Estimates, from a fitted model

The ML-estimated enthalpy of formation ΔH_f of Ba3MnCu2F12 is usually quoted as -3.21 eV/at..
The ML-estimated direct gap of MgCu2SiTe4 is usually quoted as 2.4 eV.